Machine-learning estimates, not calculations

{"formula": "niobium phosphide (001) [I4₁md] covered by AuSn₄(001) [Ccce]", "xc": "ML-r²SCAN+rVV10", "work per unit area to separate the interface into two free surfaces [J m⁻²]": 2.59}
{"formula": "Al(111) on VN(110) (rock salt structure)", "xc": "ML-r²SCAN+rVV10", "remark": "this method has passed no lab check, and failed one on pairs that react", "reversible work per unit area to separate the interface into two free surfaces [J m⁻²]": 2.69}
{"formula": "Si₃Ge(110) [P4̄m2] [diamond structure (100)] covered by RbLaO₂(101̄4) [R3̄m]", "xc": "ML-r²SCAN+rVV10", "work per unit area to separate the interface into two free surfaces [J m⁻²]": 1.4}
{"formula": "neodymium diselenide (100) [P2₁/c] covered by tungsten carbide (101̄0) [P6̄m2]", "xc": "ML-r²SCAN+rVV10", "remark": "this method failed a lab check: work of separation", "work per unit area to separate the interface into two free surfaces [J m⁻²]": 1.53}
{"formula": "PtAl(110) [P2₁3] covered by TiAlN₂(001) [P4/mmm] [rock salt (100)]", "xc": "ML-r²SCAN+rVV10", "work per unit area to separate the interface into two free surfaces [J m⁻²]": 2.5}
{"formula": "gold(111) [Fm3̄m] covered by Ba₃SnO(100) [Pm3̄m]", "xc": "ML-r²SCAN+rVV10", "work per unit area to separate the interface into two free surfaces [J m⁻²]": 1.93}
{"formula": "barium telluride (100) [Fm3̄m] covered by ditantalum silicide (101) [I4/mcm]", "xc": "ML-r²SCAN+rVV10", "remark": "this method failed a lab check: work of separation", "work per unit area to separate the interface into two free surfaces [J m⁻²]": 1.14}
{"formula": "palladium diantimonide (111) [Pa3̄] covered by CoSn(0001) [P6/mmm]", "xc": "ML-r²SCAN+rVV10", "work per unit area to separate the interface into two free surfaces [J m⁻²]": 2.83}
{"formula": "potassium(100) [Im3̄m] covered by tantalum diboride (0001) [P6/mmm]", "xc": "ML-r²SCAN+rVV10", "work per unit area to separate the interface into two free surfaces [J m⁻²]": 1.46}
{"formula": "titanium nitride (100) [Fm3̄m] covered by terbium monotelluride (100) [Fm3̄m]", "xc": "ML-r²SCAN+rVV10", "work per unit area to separate the interface into two free surfaces [J m⁻²]": 0.91}
{"formula": "AuSn₄(110) [Ccce] covered by tantalum trisulfide (102̄) [P2₁/m]", "xc": "ML-r²SCAN+rVV10", "work per unit area to separate the interface into two free surfaces [J m⁻²]": 0.38}
{"formula": "lead(100) [Fm3̄m] covered by molybdenum diphosphide (010) [Cmc2₁]", "xc": "ML-r²SCAN+rVV10", "work per unit area to separate the interface into two free surfaces [J m⁻²]": 0.99}